ML estimates for real and hypothetical materials (not first-principles results)

compound; symmetry; theory; remark; result
In2AuPdBa; P4/nmm, no. 129; ML-DFT (r2SCAN); -; ε2^inter(3 eV) 5.47
Sr(111) on K-ended cubic perovskite-type KMgF3(001); -; ML-r2SCAN+rVV10; this method failed a lab check; θc 107 °